Learned estimates of DFT results for possibly hypothetical materials

[an ML model of the study of a defect (r2SCAN, against HSE06's band edges)] CsRu(SO4)2 (C2/m), interstitial H (remark: further charges may be stable): defect's formation energy in mid-gap, under the growth that favours it = 1.1 eV
[ML-r2SCAN+rVV10] CrLi2S4 bilayer (remark: this method failed a lab check): work of separation = 0.26 J/m²
[ML-r2SCAN+rVV10 with HSE06 band edges] Hf3AlN(001) (Cmcm)/Cu2SiSe3(010) (Cc) (remark: this method failed a lab check): electron barrier = 0.4 eV
[ML-HSE06] amorphous Mg77Si17Sc6 oxide (remark: a learned potential made the glass): predicted gap with tail states = 4.8 eV
[ML-r2SCAN] Li2Al8Ge6O25 (No. 59): mean electron mass = 0.5 m_e
[ML-r2SCAN+rVV10 with HSE06 band edges] GeS(001) (Pnma) grown on SiSe2(010) (Ibam): valence offset (film less substrate) = 1.3 eV
[ML-r2SCAN] BaSr2La4Pd12Au4 (No. 160): shear modulus = 33 GPa
[ML-r2SCAN] SrAs2S4 (No. 1): shear modulus = 10 GPa
[ML-r2SCAN] CoSnO3 (R-3) (remark: without LO-TO splitting): top optical phonon = 631 cm-1
[ML-r2SCAN] In2Ni6SnSe3O6 (No. 78): energy of formation = -0.9 eV/atom
[ML-r2SCAN] melt-quenched amorphous Zr-Ir-Si (34 at.% Ir and 5 at.% Si, balance Zr) (remark: a learned potential made the glass; the modulus is about 15% above a fully relaxed glass's): Young's modulus = 99 GPa
[ML-r2SCAN+rVV10] CsK2HgCl5 (No. 123): mean electron mass = 0.6 m_e
[ML-r2SCAN+U+rVV10] HgMn6O13 (No. 2): mean electron mass = 3 m_e
[ML-r2SCAN] RbAgO (No. 139), at T = 300 K: isotopically pure lattice thermal conductivity = 1.9 W/(m K)
[ML-r2SCAN+U] HfTeO4 (P2/c): shear modulus = 51 GPa
[ML-r2SCAN] LiMg15Cu13Ni2 (No. 119): phonon-limited resistivity at 300 K = 6 μΩ cm
[ML-r2SCAN] Zr2NiCo2CuAl2 (No. 38): shear modulus = 73 GPa
[ML-r2SCAN] HfTi2N3(130) surface (No. 63): work function = 2.5 eV
[ML-r2SCAN] Be2MoFe6 (No. 186): shear modulus = 93 GPa
[ML-r2SCAN+rVV10] C19H17InO3 (P-1): mean electron mass = 7 m_e
[ML-r2SCAN] NpFe2Ge2(001) surface (No. 12): surface energy = 1.3 J/m2
[ML-r2SCAN] ordered K0.8Rb1.2Mo2O7 (No. 50): predicted band gap = 3.8 eV
[ML-r2SCAN+rVV10] Al2BiAs (P-4m2): mean lattice thermal conductivity with one isotope of each element at 300 K by the Boltzmann equation in r2SCAN = 29 W/(m K)
[ML-r2SCAN] Al4TiO8 (C2/m), (71-1) surface: surface energy = 1.4 J/m2
[ML-HSE06+SOC] junction between Si and In0.25Al0.75As0.25P0.75 on AlAs0.9375P0.0625(001) (remark: this method failed a lab check): hole barrier from the first layer into the second = 0.6 eV
[ML-r2SCAN+U] Ca3BeSb2O9 (No. 194): hole mass = 2.3 m_e
[ML-r2SCAN+U] Ba2CuO3(001) surface (No. 71): ionization energy = 2.3 eV
[ML-r2SCAN] La3Al4Zn4IrPd11 (No. 166): plasma frequency = 3.6 eV
[ML-HSE06] SrPtIn (No. 189): predicted band gap = 0.0 eV
[ML-r2SCAN] InGeSbO5 (No. 15) (remark: without LO-TO splitting): top optical phonon = 826 cm-1
[ML-r2SCAN] Cd7GaP16(10-1) surface (No. 1): surface energy = 0.6 J/m2
[ML-r2SCAN with HSE06 band edges] RuP2 (Cm), interstitial Na, in the growth that favours it most (remark: further charges may be stable): formation energy with Fermi level in mid gap = 3.5 eV